Machine-learning estimates, not calculations

- Pt (space group Fm-3m), Pd migration by the vacancy mechanism, fcc, on Pt's site, paired with a vacancy of Pt: ML-estimated r²SCAN migration barrier 1.45 eV
- hexagonal La2O3, pair made of substitutional F on the O site and an interstitial N atom (F(O)–N(i)): estimated HSE06 binding energy E_b for (F(O)–N(i))^•••• formed from F(O)^• + N(i)^••• (positive = bound) -0.17 eV
- alpha-Al2O3 (space group R-3c), vacancy of O next to interstitial Fe: ML-HSE06 binding energy E_b for n-type limit, E_F = E_c (positive = bound) 2.39 eV
- 4H-SiC (space group P63mc, hexagonal), pair made of substitutional Bi on the Si site and substitutional N on the C site (Bi(Si)–N(C)): ML-predicted HSE06 (remark: shallow levels aren't counted) (2+/0) CTL below the CBM 1.64 eV
- monoclinic HfO2, pair made of substitutional Na on the Hf site and a Hf vacancy (Na(Hf)–V(Hf)): ML-estimated HSE06 (remark: shallow levels aren't counted) (-/3-) CTL below the CBM 3.81 eV
- ZrN (space group Fm-3m, cubic), N-vacancy-assisted migration of N-site Ge, rock-salt: surrogate r²SCAN migration barrier 3.9 eV
- beta-Si3N4 (space group P63/m), C on Si's site next to Zr on Si's site: estimated HSE06 (remark: shallow levels aren't counted) (0/-) CTL above the VBM 3.55 eV
- WS2 (space group P63/mmc, hexagonal), diffusion of interstitial Pd, bulk 2H, doubly positive: surrogate HSE06 migration barrier 0.97 eV
- WSe2 (space group P63/mmc, hexagonal), diffusion of interstitial Pt, bulk 2H, doubly positive: surrogate HSE06 migration barrier 1.45 eV
- zinc-blende GaAs (space group F-43m), Si on Ga's site next to interstitial Fe: ML-predicted HSE06 binding energy E_b for neutral pair from neutral constituents (positive = bound) 0.08 eV
- monoclinic ZrO2 (space group P21/c, monoclinic), pair made of substitutional C on the Zr site and substitutional Ca on the Zr site (C(Zr)–Ca(Zr)): ML-HSE06 binding energy E_b for (C(Zr)–Ca(Zr))′′′′ formed from C(Zr)′′ + Ca(Zr)′′ (positive = bound) -0.11 eV
- zinc-blende SiGe (space group F-43m, cubic), pair made of substitutional Pt on the Ge site and an interstitial Li atom (Pt(Ge)–Li(i)), alloy in an ordered configuration: ML-estimated HSE06 binding energy E_b for (Pt(Ge)–Li(i))^• formed from Pt(Ge)^× + Li(i)^• (positive = bound) 0.33 eV